formula & space group & method & remark & ω$_{max}$(Γ) [cm^-1] \\
\hline
Li$_2$MgSnSe$_4$ & P4$_2$/mnm, no. 136 & ML-r²SCAN & without LO-TO splitting & 354 \\
RbBi(SeO$_4$)$_2$ & C2/m, no. 12 & ML-r2SCAN+U & without LO-TO splitting & 945 \\
Sr$_4$Tl$_2$Zn$_3$Te$_3$O$_{18}$ & I4/m, no. 87 & ML-r2SCAN+U & without LO-TO splitting & 745 \\
SrCu$_2$GeSe$_2$S$_2$ & P2$_1$/c, no. 14 & ML-r²SCAN & without LO-TO splitting & 370 \\
NaErF4 & P2/c & ML-r2SCAN+rVV10 & without LO-TO splitting & 505 \\
Li$_7$GaCr$_6$O$_{14}$ & R$\bar{3}$, no. 148 & ML-r2SCAN+U & without LO-TO splitting & 667 \\
Cs$_2$K$_2$OCl$_2$ & I4/mmm, no. 139 & ML-r²SCAN & without LO-TO splitting & 297 \\
MgInGaSe$_4$ & I$\bar{4}$, no. 82 & ML-r2SCAN+rVV10 & without LO-TO splitting & 292 \\
La$_7$SbSe$_5$ & Cmcm, no. 63 & ML-r2SCAN+rVV10 & without LO-TO splitting & 190 \\
HoZrSb & I4/mmm, no. 139 & ML-r²SCAN & without LO-TO splitting & 202 \\
Ca$_4$Cu$_3$Ni$_2$Ru$_3$O$_{18}$ & P$\bar{1}$, no. 2 & ML-r²SCAN & without LO-TO splitting & 707 \\
LuRbO$_2$ & Cm, no. 8 & ML-r²SCAN & without LO-TO splitting & 526 \\